# Approximate values from a learned model (not simulated directly)

- amorphous Ge19Al20Te61: ML-r2SCAN+D3 (remark: a learned potential made the glass) form. energy -0.16 eV atom⁻¹
- glassy Ga16Si7Se45Te32: ML-r2SCAN+D3 (remark: a learned potential made the glass) form. energy -0.24 eV atom⁻¹
- amorphous Sb91Sr9 oxide: ML-r²SCAN (remark: a learned potential made the glass) form. energy -1.88 eV atom⁻¹
- glassy As22S78: ML-r2SCAN+D3 (remark: a learned potential made the glass) form. energy 0.01 eV atom⁻¹
- glassy Sb22Si4Se74: ML-r2SCAN+D3 (remark: a learned potential made the glass) form. energy -0.10 eV atom⁻¹
- glassy 93SiO2-3.7Al2O3-3.2Ta2O5 (mol%): ML-r²SCAN (remark: a learned potential made the glass) form. energy -2.92 eV atom⁻¹
- amorphous As35Si17S48: ML-r2SCAN+D3 (remark: a learned potential made the glass) form. energy -0.29 eV atom⁻¹
- glassy 29.2Sc2O3-24.6Ta2O5-33.8SrO-12.3SiO2 (mol%): ML-r²SCAN (remark: a learned potential made the glass) form. energy -3.29 eV atom⁻¹
- glassy Ge15Si18Se67: ML-r2SCAN+D3 (remark: a learned potential made the glass) form. energy -0.28 eV atom⁻¹
- amorphous As44Ge19Si37: ML-r2SCAN+D3 (remark: a learned potential made the glass) form. energy -0.22 eV atom⁻¹
- glassy Si27Te52As21: ML-r2SCAN+D3 (remark: a learned potential made the glass) form. energy 0.04 eV atom⁻¹
- glassy 38.6La2O3-48.5SiO2-12.9Al2O3 (mol%): ML-r²SCAN (remark: a learned potential made the glass) form. energy -3.42 eV atom⁻¹